Surrogate-model predictions

Pm-3m scandium trialuminide (111)/P-3m1 zirconium disulfide (0001) junction
functional: surrogate r2SCAN+rVV10
remark: this method failed a lab check: work of separation
work of separation: 0.8 J/m²

Fd-3m YIr2(110) on Fm-3m YB12(110)
functional: surrogate r2SCAN+rVV10
work of separation: 5.3 J/m²